# Learned estimates of DFT results for materials that may not exist (not first-principles results)

When Ca$_2$Rh$_4$SbAs$_3$ (P$\bar{4}$m2) is calculated with ML-r2SCAN, the interband ε2 (1.5 eV) is 20.2.